Surrogate-model predictions

ML-estimated r2SCAN+rVV10 predicts that P63/mmc MnAs(10-10) on Pm-3m ScRh3(111) has a separation work of 2.78 J m⁻². ML-estimated r2SCAN+rVV10 gives rhombohedral Ga2O3(01-12) grown on rhombohedral RhF3(01-12) a separation work of 1.75 J m⁻².